Estimated by a model fitted to DFT

According to ML-estimated r²SCAN+rVV10, I-4 Zr3Te(100) on Fd-3m LaPt2(100) has a work of separation of 3.07 J/m².